Neural-network predictions for real and hypothetical materials (not calculations):

melt-quenched amorphous Si$_{26.5}$B$_{8.2}$Hf$_{4.3}$O$_{35.4}$N$_{25.6}$ by ML-r²SCAN+rVV10 (remark: a learned potential made the glass) → formation energy -2.10 eV/atom
amorphous Ni oxide by ML-r²SCAN+rVV10 (remark: a learned potential made the glass) → formation energy -1.35 eV/atom
melt-quenched amorphous Hf-Si-Nb-O (cation ratio Hf:Si:Nb = 45:32:23) by ML-r²SCAN+rVV10 (remark: a learned potential made the glass) → formation energy -3.25 eV/atom
amorphous Al25Co21Cr35Nb19 by ML-r²SCAN (remark: a learned potential made the glass) → formation energy 0.12 eV/atom